These calculated values have been blurred a little, so none is exact

approximate HSE06 predicts that a vacant oxygen site next to a V_O vacancy in rhombohedral LaAlO3 has a +2/+1 thermodynamic level below the CBM of 1.72 eV.